Estimates, from a fitted model

Columns: ML-estimated static dielectric constant; ML-estimated volume per atom [Å^3]; ML-estimated heat of formation [eV/atom]
B2 Fe1 Na3 O6 | 8, 11.34, -2.26
La1 Mg1 Na1 O6 S1 | 12, 12.06, -2.73
CaH2C2S5 | 7.8, 17.76, -0.48
Li3Ta0.9Nb0.1B0.076O4.115 | 16, 9.42, -2.74
Ba2YbNbCe0.0097Sm0.0083O6.036 [Fm-3m] | 35, 14.74, -3.46
KZn(CO3)(OH) [Pc, no. 7] | 7.2, 12.22, -1.73
CsBiSe2F8 [P-1] | 10, 18.51, -2.04
MnCrO4·K2O [C2/c, no. 15] | 9, 15.09, -2.08
Ba3 Mn1 Nb2 S9 | 31, 23.7, -1.68
Ba2PNO3 | 15, 16.20, -2.69
Ba4 Fe2 N4 O1 | 22, 19.94, -1.05
Ba3NdScO6 | 26, 17.59, -3.37
Nb6 Nd1 O27 Pb3 V3 | 53, 13.59, -2.57
Al2 Ga3 Sb5 | 14, 28.6, -0.25
Cr1 Li6 Sb4 | 16, 20.6, -0.49
HoCe0.018Nb0.9Ba2Ta0.1O6.036 | 39, 15.01, -3.44
PbSn0.15Ti0.85O3 | 160, 12.96, -2.39
H3 K1 Ni1 | 12, 10.32, -0.20
Ca4PrFe3O10 | 21, 12.64, -2.73
Na4H30Te2O23 | 6.3, 8.94, -1.17
Al2 Cl1 H6 K1 N6 [P63/mcm, no. 193] | 5.5, 11.90, -0.60
Hf0.76Y0.24O1.943 | 19, 11.98, -3.88
Cl6 Cr1 O1 P1 S1 | 4.8, 24.8, -1.06
O12 Sm1 Sr3 Ta3 | 28, 13.78, -3.39
C3 Mn3 S13 Ti2 | 17, 19.81, -0.67
Na1 P1 S3 [Pnma, no. 62] | 9, 23.4, -0.71
Ca2 Gd3 O26 Ta3 Ti6 | 45, 11.93, -3.42
K1.9Na0.1SrCuN6O12 | 5.8, 13.66, -0.86
Cl8 O2 S4 Te3 W2 | 9, 25.8, -0.75
Rb1.4Li0.6MoO4 | 6.4, 18.31, -2.24
Ag1 H2 O2 P1 | 6.3, 12.62, -1.07
Sb1 Se3 Tl3 | 34, 29.5, -0.35